Within ML-r2SCAN shifted to the HSE06 gap, monoclinic KLiCrO4 (Pm) is found to have an estimated onset–gap separation (E_onset − E_gap) of 0.05 eV.
Within ML-r2SCAN shifted to the HSE06 gap, monoclinic AgPbScS3 (P2_1/c) is found to have an estimated onset–gap separation (E_onset − E_gap) of 0.47 eV.
monoclinic NpS2Br2 (C2/m) was studied in ML-r2SCAN+rVV10 shifted to the HSE06 gap, where its estimated onset–gap separation (E_onset − E_gap) equals 0.07 eV.
Within ML-r2SCAN+rVV10 shifted to the HSE06 gap, BPSeS2 (Immm) is found to have an estimated onset–gap separation (E_onset − E_gap) of 0.43 eV.
Within ML-r2SCAN shifted to the HSE06 gap, monoclinic ScNbCo2Sn2 (Pm) is found to have an estimated onset–gap separation (E_onset − E_gap) of 0.29 eV.
Within ML-r2SCAN shifted to the HSE06 gap, triclinic K3GdSi3O8(OH)2 (P-1) is found to have an estimated onset–gap separation (E_onset − E_gap) of 0.43 eV.
tetragonal Sr2MgSbAs (P4_2/mcm) was studied in ML-r2SCAN+rVV10 shifted to the HSE06 gap, where its estimated onset–gap separation (E_onset − E_gap) equals 0.41 eV.
Within ML-r2SCAN+rVV10 shifted to the HSE06 gap, monoclinic HgRu2Br6 (C2/m) is found to have an estimated onset–gap separation (E_onset − E_gap) of 0.12 eV.
Within ML-r2SCAN+U shifted to the HSE06 gap, rhombohedral Cs15Co5Cl12F18 (R32) is found to have an estimated onset–gap separation (E_onset − E_gap) of 0.13 eV.
Within ML-r2SCAN shifted to the HSE06 gap, monoclinic SrHfV2WO11 (Cc) is found to have an estimated onset–gap separation (E_onset − E_gap) of 0.14 eV.
tetragonal Mg2NiCl6 (P4_2/mnm) was studied in ML-r2SCAN+U shifted to the HSE06 gap, where its estimated onset–gap separation (E_onset − E_gap) equals 0.18 eV.
triclinic FrRb2SeI3Cl6 (P-1) was studied in ML-r2SCAN+rVV10 shifted to the HSE06 gap, where its estimated onset–gap separation (E_onset − E_gap) equals 0.14 eV.